Estimates, from a fitted model

It is well established that the ML-estimated C12 of Ag3NdRb3I6Cl3 is 15 GPa.